Machine-learning estimates, not calculations

ML-predicted DFT-HSE06 gives B on Hf's site next to a vacancy of O in monoclinic HfO2 in P21/c (remark: shallow levels aren't counted) a transition level above valence band (-1/-2) of 5.06 eV.
ML-estimated DFT-HSE06 gives the chlorine–chlorine complex (Cl_Si–Cl_Si) in 3C-carborundum in F-43m (remark: shallow levels aren't counted) a transition level above valence band (+3/+2) of 0.63 eV.
ML-estimated DFT-HSE06 predicts that the fluorine interstitial paired with the vanadium interstitial in m-zirconium(IV) oxide (remark: shallow levels aren't counted) has a transition level above valence band (+1/0) of 3.43 eV.